Estimated by a model fitted to DFT

* I4/mcm W2B(001) on Fm-3m LaN(100): ML-r2SCAN+rVV10 (remark: this method failed a lab check: work of separation) W_sep 3.45 J/m^2
* Pm-3m MgAu(110) on Cmc21 Sr2Nb2O7(010): ML-r2SCAN+rVV10 (remark: this method failed a lab check: work of separation) W_sep 0.81 J/m^2